Output of a DFT surrogate (not first-principles results).

When the (0001) facet of LaTiSbO6 in P-31c is calculated with ML-r2SCAN, the valence band maximum below the vacuum level is 5.12 eV.
When the (011) facet of K2BiTe2 in P-1 is calculated with ML-r2SCAN, the valence band maximum below the vacuum level is 3.92 eV.
When the (10-2) facet of CsIn3S5 in P21/c is calculated with ML-r2SCAN+rVV10, the valence band maximum below the vacuum level is 5.08 eV.
When the (110) surface of Li3SbSe4 in Pmn21 is calculated with ML-r2SCAN+rVV10, the valence band maximum below the vacuum level is 6.02 eV.
When the (10-14) facet of NaLaO2 in R-3m is calculated with ML-r2SCAN, the valence band maximum below the vacuum level is 4.08 eV.
We ran ML-r2SCAN+rVV10 on the (20-1) facet of KAgHfSe3 in P21/m and found that its valence band maximum below the vacuum level is 2.87 eV.
We ran ML-r2SCAN+rVV10 on the (100) facet of ordered InTe0.5S2.5 in P21/m and found that its valence band maximum below the vacuum level is 6.24 eV.
When the (110) facet of half-Heusler LiBeAs is calculated with ML-r2SCAN, the valence band maximum below the vacuum level is 4.10 eV.
When the (310) facet of Cs2TiMo3O12 in P4332 is calculated with ML-r2SCAN, the valence band maximum below the vacuum level is 6.98 eV.
We ran ML-r2SCAN on the (102) facet of Zn2AuInTe4 in I-42m and found that its valence band maximum below the vacuum level is 5.20 eV.
When the (100) facet of Y2Be2TiO7 in P-421m is calculated with ML-r2SCAN, the valence band maximum below the vacuum level is 6.28 eV.
When the (111) facet of Tl2ZnSnO6 in Ibca is calculated with ML-r2SCAN, the valence band maximum below the vacuum level is 6.56 eV.